Estimates, from a fitted model

For each compound: ML-estimated bulk modulus K [gigapascals]; ML-estimated enthalpy of formation [eV atom⁻¹]
Zr$_{0.76}$Hf$_{0.24}$S$_{2.92}$ | 44.5, -1.58
Pnma TbCrS$_3$ | 102, -1.62
AlTe | 27.9, -0.52
Bi6TeO12 | 75, -1.24
CeCu₂Si₁.₀₁Ge₀.₉₉ | 105, -0.58
PdH2SO5 | 28.3, -1.18
CdTe0.4Se0.6 | 48.3, -0.63
Pm-3m Zr$_{0.29}$Sc$_{0.71}$F$_{3.1}$ | 68, -4.17